Output of a DFT surrogate for real and hypothetical materials (not simulated directly).

ML-r2SCAN predicts that LuSm2 [Cmce] has an electron-phonon resistivity at 300 K of 84 uOhm cm. ML-r2SCAN gives CaCu3Ga2As2O12 [Pn-3] (remark: without LO-TO splitting) a maximum zone-center phonon frequency (no LO-TO splitting) of 734 cm-1. ML-r2SCAN+U gives Mg3Mn3Ni4P8O32 [P-3] a m_e* of 17 m0. an ML model of a learned potential gives SiS glass (atomic ratio Si:S = 10:90) a volumetric mass density of 1.9 g/cm³. ML-r2SCAN gives Nb7SbO20 [Immm] a formation energy of -2.7 eV/atom. ML-r2SCAN predicts that LaAu11Cu [C2/m] has an unscreened plasma frequency of 4.6 eV. ML-r2SCAN with hybrid band edges gives a film of amorphous Ti0.8Tb0.2O1.9 on 4H-SiC (remark: a learned potential made the glass; this method failed a lab check; 4f levels left out) an electron tunneling barrier of -0.4 eV. ML-r2SCAN predicts that glassy Ni–Ta–Si (58 at.% Ni, 28 at.% Ta and 14 at.% Si) (remark: a learned potential made the glass) has a volumetric mass density of 11.5 g/cm³. ML-r2SCAN+rVV10 predicts that amorphous As37Sb25Se38 (remark: a learned potential made the glass) has a Young modulus of 21 GPa. ML-r2SCAN+rVV10 predicts that amorphous La57Y43 oxide (remark: a learned potential made the glass) has a volumetric mass density of 5.7 g/cm³. ML-r2SCAN+rVV10 predicts that the BeAl2SiAs4(12-30) surface [P63/m] has a valence band maximum below the vacuum level of 5.4 eV. ML-r2SCAN+rVV10 with HSE06 band edges gives a Ta substitutional on Mo (Ta(Mo)) in MoTe2 [R3m] (at the defect's most favorable μ limit) (remark: further charges may be stable) an energy of defect formation with the Fermi level at the gap centre of -0.2 eV. ML-r2SCAN predicts that KCuCrS3 [Amm2] has an unscreened plasma frequency of 1.5 eV. ML-r2SCAN and HSE06 predicts that Cu2Sn3O8 [P2/c] has a high-frequency dielectric constant of 4.0. ML-r2SCAN predicts that a neutral Na vacancy in Na2BaMg2 [I4/mmm] (Na-rich) has a formation energy of 0.5 eV. ML-r2SCAN gives RbLi2P [Pmmn] a hole effective mass m_p* of 0.7 m0.